# Neural-network predictions for materials that may not exist (not calculations)

As2 Bi1 Mn4 [P63/mmc]
functional: ML-r²SCAN
estimated energy gap: 0.00 eV

amorphous 77.3SiO2-17.2La2O3-5.5Ta2O5 (mol%)
functional: an ML model of a learned potential
density: 3.94 g/cm³

LaAlxSc1−xO3 (x = 0.75)/SrHfxGe1−xO3 (x = 0.5) heterojunction, pseudomorphic on SrTiO3(001)
functional: an ML model of a dielectric-dependent hybrid with spin–orbit coupling
remark: this method failed a lab check
barrier height for holes going from the first layer to the second layer: 0.47 eV

Cu1 Fe1 Hf1 Mo1 O6 [R3]
functional: ML-r²SCAN
bulk elastic modulus: 200 GPa

Hg3 S4 Zn1 [Cmcm], (010) facet
functional: ML-r²SCAN
ionization potential (IP): 5.89 eV

Na1 O4 Pb1 Rb3 [Fmmm]
functional: ML-r²SCAN
ΔHf: -1.35 eV per atom

Ba3V2O8(01-12) (R-3m)/Cu3NbSe4(110) (P-43m) heterointerface
functional: ML-r2SCAN+rVV10 with HSE06 band edges
barrier height for holes going from the film to the substrate: -2.62 eV

InxAl1−xAs (x = 0.25)/Cd0.4375Mg0.5625S0.6875Se0.3125 heterojunction, pseudomorphic on Ge(110)
functional: ML-HSE06 with spin–orbit coupling
remark: this method failed a lab check
barrier height for electrons going from the first layer to the second layer: -0.32 eV

C7 Ni3 Ta7 Y3 [Pban]
functional: ML-r²SCAN
estimated energy gap: 0.00 eV

Ga1 In1 O5 Ti1 [Pnma], aluminum-on-titanium substitution
functional: ML-DD-RSH-CAM
remark: further charges may be stable
acceptor ionization energy (-/0): 2.31 eV

TaAl3 [Pm-3m]
functional: ML-r²SCAN
direction-averaged coefficient of linear thermal expansion (CLTE) at 300 K: 10.1 10⁻⁶/K

Ho1 O4 Sb1 [P21/m]
functional: ML-r²SCAN
r2SCAN electronic dielectric constant: 4.01

MgAu(110) (Pm-3m) on a TaN(100) (Fm-3m) substrate
functional: ML-r2SCAN+rVV10
remark: this method failed a lab check
work of interfacial separation: 1.65 J/m2

Ca1 Cr2 Hf1 O6 [R3], Ca–Cr antisite pair, charge: 0
functional: ML-r2SCAN+U
E_f (close antisite pair): 2.74 eV

LiYbSb [Pnma]
functional: ML-r²SCAN
direction-averaged coefficient of linear thermal expansion (CLTE) at 300 K: 17.6 10⁻⁶/K

Hf4 Ir1 O6 Ta1 [P4/mmm]
functional: ML-r2SCAN+rVV10
bulk elastic modulus: 249 GPa